{"formula": "Zr₅Ge₃ contact on c-BN(110)", "xc": "ML-r²SCAN with HSE06 band edges", "remark": "this method failed a lab check", "Schottky barrier to the conduction band [eV]": 2.92}
{"formula": "ZrOs contact on GaP(110)", "xc": "ML-r²SCAN with HSE06 band edges", "remark": "this method failed a lab check", "Schottky barrier to the conduction band [eV]": 1.01}
{"formula": "TiAl₃ contact on GaN(101̄0)", "xc": "ML-r²SCAN with HSE06 band edges", "remark": "this method failed a lab check", "Schottky barrier to the conduction band [eV]": 0.61}
{"formula": "Ti₃Au contact on Si(100)", "xc": "ML-r²SCAN with HSE06 band edges", "remark": "this method failed a lab check", "Schottky barrier to the conduction band [eV]": 0.29}
{"formula": "Zr₃In contact on O-terminated diamond(100)", "xc": "ML-r²SCAN with HSE06 band edges", "remark": "this method failed a lab check", "Schottky barrier to the conduction band [eV]": 3.20}
{"formula": "HfSi contact on GaN(0001)", "xc": "ML-r²SCAN with HSE06 band edges", "remark": "this method failed a lab check", "Schottky barrier to the conduction band [eV]": 0.51}
{"formula": "Pt2Si on AlN(10-10)", "xc": "ML-r²SCAN with HSE06 band edges", "remark": "this method failed a lab check", "Schottky barrier to the conduction band [eV]": 2.56}
{"formula": "MgY contact on AlGaN₂(101̄0)", "xc": "ML-r²SCAN with HSE06 band edges", "remark": "this method failed a lab check", "Schottky barrier to the conduction band [eV]": 1.73}